Surrogate-model predictions

Calculations on the YbHg (110)/Ta2N (10-10) interface with surrogate r2SCAN+rVV10 yield a work of separation W_sep of 2.78 J m⁻².

Calculations on the AlSb (111)A/PbSe (111) interface with surrogate r2SCAN+rVV10 yield a work of separation W_sep of 1 J m⁻².

With surrogate r2SCAN+rVV10, we obtain for P-62m TaN(10-10) on Fm-3m BaF2(110) (remark: this method failed a lab check: work of separation) a work of separation W_sep of 1.38 J m⁻².

Calculations on the Nb3Te4 (10-10)/GeS (100) interface with surrogate r2SCAN+rVV10 (remark: this method failed a lab check: work of separation) yield a work of separation W_sep of 0.77 J m⁻².